Estimated by a model fitted to DFT

We ran surrogate HSE06 on the Ca_Hf-Na_i pair in m-HfO2 and found that its complex binding energy, Ca_Hf(0) + Na_i(+1) → Ca_Hf–Na_i(+1) is 0.25 eV. We ran ML-HSE06 on a nearest-neighbor pair of a F interstitial and In replacing a Si atom in 4H-SiC and found that its defect-pair binding energy for In_Si(0) + F_i(+1) → In_Si–F_i(+1) is 0.44 eV.